Approximate values: calculated results with some random noise added.

If approximate r2SCAN+rVV10 is used for orthorhombic RuP2(010) on a cubic CuCl(110) substrate, the resulting W_sep is about 1.41 J m⁻².
When the O-vacancy pair (O_P–Va_In) in zinc-blende InP (remark: O_P–v_In can rearrange into a lower defect; v_In can rearrange into a lower defect) is treated with approximate HSE06, the binding energy of the complex (energy cost of separating the pair) for Fermi energy at the conduction band edge is about 2.1 eV.
Within approximate r2SCAN, the migration barrier ΔE_m in all three dimensions (upper limit) for Ge diffusing interstitially in rutile O2Ti (charge state +4) (remark: The test that the top is a first-order saddle didn't settle) comes to about 1.31 eV.
In the approximate r2SCAN+rVV10 description of the Ga(010)/PbI2 monolayer junction, the unrelaxed work of separation W_sep is 0.2 J m⁻².
For a system consisting of cubic Si(111) covered by inverse perovskite Ti3InN(111) (remark: this method failed a lab check: a barrier's change between two metals on one substrate), the approximate r2SCAN+rVV10 with HSE06 band edges p-type barrier height is about 0.7 eV.
We consider the interface of AlAs grown on (001) GaAs, for which the approximate r2SCAN ΔE_c (AlAs relative to GaAs) is about 0.36 eV.
With the approximate r2SCAN functional, the free energy change per solute atom on segregation from the bulk to grain boundaries for a solid solution of iridium in titanium at a temperature of 550 K works out to -0.4 eV.
The approximate HSE06 with spin–orbit coupling result for the ΔE_v (first layer relative to the second layer) of Al0.4375Ga0.5625As/AlAs0.8125P0.1875 on Al0.4375Ga0.5625As(001) is about 0.4 eV.
Using approximate r2SCAN, we find that the E(dopant in AlAs) − E(dopant in GaAs) for the AlAs/GaAs(001) heterojunction with an interfacial Cu interstitial (incorporated dose: 1.56x10^14 at/cm2) is about -0.2 eV.
The entry for Co migration by the interstitial mechanism in BN (F-43m, zinc-blende, charge +1, unpaired electrons: 2) records the approximate r2SCAN 3D migration barrier as about 1.02 eV.
With exchange and correlation described by approximate r2SCAN, the ΔE_seg (Si0.75Ge0.25 bulk → interface) for interstitial Cu at the Si0.75Ge0.25/Si(110) interface (incorporated dose: 1.19x10^14 at/cm2) (remark: the alloy is an ordered stand-in) is about -0.1 eV.
When the Ta(100)/HfSe2 monolayer junction is treated with approximate r2SCAN+rVV10, the unrelaxed work of separation W_sep is about 2.21 J m⁻².
